crystal & symmetry & functional & elastic constant C$_{12}$ [GPa] \\
\hline
Cu3 Ga2 Pt3 Sn3 & R$\bar{3}$m, rhombohedral & ML-r²SCAN & 107 \\
Au1 Ni2 Sn1 & P4/mmm, tetragonal & ML-r²SCAN & 145 \\
As5 Zn1 Zr6 & C2/m, monoclinic & ML-r2SCAN+rVV10 & 72 \\
P2 Pd1 Sc1 Sr2 & P$\bar{6}$m2, hexagonal & ML-r²SCAN & 61 \\
Zr2AgIn2 & C2/m & ML-r²SCAN & 80 \\
Ca1 Ni3 Si7 & R$\bar{3}$c, rhombohedral & ML-r²SCAN & 85 \\
Be4 Mg1 Y2 Zn3 & Pmn2$_1$, orthorhombic & ML-r²SCAN & 50 \\
Ca12Zn6Al & P63/mmc & ML-r²SCAN & 19 \\
Cu2HfTi2 & I4/mmm & ML-r²SCAN & 106 \\
Os1 Ru3 V3 W2 & Pmmn, orthorhombic & ML-r²SCAN & 214 \\
Co2 O9 Ti4 & Cc, monoclinic & ML-r2SCAN+U & 149 \\
Bi1 Mn3 Pd6 & C2/m, monoclinic & ML-r²SCAN & 116 \\
Tl2MgSnTe4 & P2/m & ML-r2SCAN+rVV10 & 24 \\
In1 Ni2 Se4 & C2, monoclinic & ML-r²SCAN & 40 \\
Fe1 Ga4 La2 Ni1 & Amm2, orthorhombic & ML-r²SCAN & 74 \\
As2 La2 Sr1 & P4/mbm, tetragonal & ML-r²SCAN & 33 \\